# Estimates from a network trained on simulations for materials that may not exist (not calculations)

ML-r²SCAN+rVV10 with HSE06 band edges run on 1L-SnSe/HfSiS (remark: this method failed a lab check) finished: electron barrier height = 1.3 eV
ML-r²SCAN+rVV10 with HSE06 band edges run on 1L-GeSe/Ti₂CCl₂ (remark: this method failed a lab check) finished: electron barrier height = 1.4 eV